formula & symmetry & theory & remark & result \\
\hline
EuAsO4 & I41/amd & ML-hybrid DFT (HSE06) & - & high-frequency dielectric constant 3.36 \\
Cs$_{20}$Li$_2$Ti$_8$GeNb$_8$MoTe$_{40}$ & C2, #5 & ML-DFT (r2SCAN) & - & predicted bandgap energy 0.49 eV \\
MgMnCr$_4$O$_8$ & Cm, #8 & ML-r2SCAN+U & without LO-TO splitting & top zone-centre optical mode 680 cm^-1 \\
In$_2$Te$_7$W$_7$Se$_2$S$_8$ & P$\bar{3}$m1, #164 & ML-r2SCAN+rVV10 & - & valence-band hole effective mass 0.97 m₀ \\